Predictions of a model fitted to DFT for real and hypothetical materials (not first-principles results).

When a Fm-3m Pt(110)/Fd-3m La2Hf2O7(110) stack is calculated with ML-r2SCAN+rVV10 (remark: this method failed a lab check), the interface separation energy is 1.2 J/m2. We ran ML-r2SCAN+D3 on amorphous Ge44Si12As5Se39 (remark: a learned potential made the glass) and found that its formation energy is -0.1 eV per atom. When Nd2ReIrO7 (C2/m) is calculated with ML-r²SCAN, the shear modulus is 80 GPa. We ran ML-r2SCAN with HSE06 band edges on an YSi/c-BN(001) Schottky contact (remark: this method failed a lab check) and found that its electron injection barrier is 3.4 eV. When iridium dissolved at low concentration in Sb (R-3m) is calculated with ML-r2SCAN+rVV10, the dissolution energy from the elemental solute is 0.8 eV. We ran ML-r2SCAN+rVV10 on 78.8HfO2·17.6Al2O3·3.6Nb2O5 glass (remark: a learned potential made the glass) and found that its ρ is 7.8 g/cc. We ran ML-r²SCAN on ZnCu3Ir7Pd21(20-1) surface (C2/m) and found that its WF is 5.0 eV. When a R-3 BiI3(0001)/P-3m1 Pd3P2S8(0001) stack is calculated with ML-r2SCAN+rVV10 (remark: this method failed a lab check), the interface separation energy is 0.1 J/m2. When SrCaYCuO6(001) surface (P21) is calculated with ML-r²SCAN, the IP is 4.5 eV. When the β-(AlxGa1−x)2O3 (x = 0.375)–β-(AlxGa1−x)2O3 (x = 0.75) heterointerface grown on β-Ga2O3(−201) is calculated with an ML model of a dielectric-dependent hybrid + SOC (remark: this method failed a lab check), the barrier height for electrons going from β-Al0.75Ga1.25O3 to β-Al1.5Ga0.5O3 is 0.6 eV. When an O vacancy in Na3IrO3 (I-43m) is calculated with ML-HSE06 (remark: further charges may be stable), the (+1/0) charge transition level above the VBM is 0.8 eV. We ran ML-r2SCAN+rVV10 with HSE06 band edges on the Fm-3m Al(110)/P4/nmm LaOF(001) interface (remark: this method failed a lab check) and found that its electron injection barrier is 2.5 eV. We ran ML-r2SCAN+U on Mg2NbAsO6 (R3) and found that its electron band mass is 2.4 mₑ. When a neutral Si vacancy in TaNbSi2N6 (C2/c) (Si-rich) is calculated with ML-r²SCAN, the formation energy E_f is 7.5 eV. We ran ML-r2SCAN+rVV10 with HSE06 band edges on Fm-3m BaSe(100) on C2/m Sc2Si2O7(010) and found that its barrier height for holes going from BaSe to Sc2Si2O7 is 2.6 eV. When CrMoO4F (C2/m) is calculated with ML-r²SCAN, the ε(0) is 8. When 32.5Ta2O5·41.1MgO·26.5SiO2 glass is calculated with ML-r²SCAN (remark: a learned potential made the glass), the estimated E_g including tail states is 3.9 eV. We ran ML-r2SCAN+rVV10 on MgCa3Se4(001) surface (I-42m) (from the bulk band edges) and found that its IP is 5.7 eV. When Y8OsPt8Bi7 (F-43m) is calculated with ML-r²SCAN, the heat of formation is -1.0 eV per atom. We ran ML-r²SCAN on a dilute Ir solute in Ge (Fm-3m) and found that its dissolution energy from the elemental solute is -0.1 eV. We ran ML-r²SCAN on MgZn6O12 (Cc) and found that its heat of formation is -1.1 eV per atom. When a neutral Ba vacancy in BaZn5In (Pnma) (Ba-rich) is calculated with ML-r²SCAN, the formation energy E_f is 2.5 eV. We ran an ML model of a dielectric-dependent hybrid + SOC on SrHf0.25Ti0.75O3/Ba0.5Sr0.5Zr0.25Ti0.75O3 on LaGaO3(001) (remark: this method failed a lab check) and found that its barrier height for holes going from SrHf0.25Ti0.75O3 to Ba0.5Sr0.5Zr0.25Ti0.75O3 is -0.1 eV. When the (110) surface of CaLiPb2 (Cmcm) is calculated with ML-RPBE, the ΔE_H (RPBE) is 0.2 eV. We ran ML-r2SCAN with HSE06's shift on 79.5MgO·13.9Nb2O5·6.6Ga2O3 glass (remark: a learned potential made the glass; this method failed a lab check) and found that its estimated Tauc optical gap is 4.5 eV. When SrYSnTaO4N2 (P21) is calculated with ML-HSE06, the estimated E_g is 3.9 eV. When Mo2O5(100) surface (I-4) is calculated with an ML model of the study of adsorption in HSE06 (starting from r2SCAN's structures), the H adsorption energy (HSE06) is -0.1 eV. We ran an ML model of a learned potential on Si7Sb17Te53Se23 glass and found that its ρ is 5.3 g/cc. When Cs3CaHo3Zn2Te9 (Amm2) is calculated with ML-HSE06 (remark: 4f levels left out), the estimated E_g is 1.8 eV. We ran ML-r²SCAN on Sr3SiO4S (Pnma) and found that its ε(0) is 13. We ran ML-HSE06 on (NH4)3NaLiAl7GeF30 (P1) and found that its heat of formation is -2.7 eV per atom. When a Ta2Si/AlN(0001) Schottky contact is calculated with ML-r2SCAN with HSE06 band edges (remark: this method failed a lab check), the electron injection barrier is 2.2 eV.